Surrogate-model predictions

ML-estimated DFT-r2SCAN predicts that Be hopping between interstitial positions in zinc-blende ZnTe (charge state 0) has a migration barrier of 0.65 eV. ML-predicted DFT-r2SCAN gives As hopping between interstitial positions in rhombohedral YOF (charge state +3) a migration barrier of 1.86 eV. ML-predicted DFT-HSE06 gives Al hopping between interstitial positions in zinc-blende InP (charge state +3) a migration barrier of 1.45 eV. ML-estimated DFT-r2SCAN gives Be hopping between interstitial positions in orthorhombic Si₂N₂O (charge state 0) a migration barrier of 0.75 eV. ML-predicted DFT-r2SCAN predicts that Pt hopping between interstitial positions in zinc-blende BN (charge state 0) has a migration barrier of 1.59 eV. ML-DFT-HSE06 gives Zr hopping between interstitial positions in diamond-cubic Si (charge state +2) a migration barrier of 1.94 eV. surrogate DFT-r2SCAN predicts that Vac_Ni-mediated O_Ni diffusion in fcc Ni has a migration barrier of 0.96 eV. ML-DFT-r2SCAN gives Ti hopping between interstitial positions in wurtzite ZnO (charge state +2) a migration barrier of 1.13 eV.